Q: What does ML-r2SCAN+rVV10 with HSE06 band edges give for the NiSi<sub>2</sub> (111)/ML SnSe contact (remark: this method failed a lab check)?
A: The n-type barrier height is 0.8 eV.

Q: What does ML-r2SCAN+rVV10 give for a (11-20)-oriented surface of lanthanum arsenide LaAs (space group P6<sub>3</sub>/mmc)?
A: The surface energy is 1.0 J m-2.